Machine-learning estimates, not calculations

{"compound": "tetragonal ZrO2", "system": "interstitial Sn diffusion, q = +2", "method": "estimated DFT (r2SCAN)", "migration barrier [eV]": 1.8}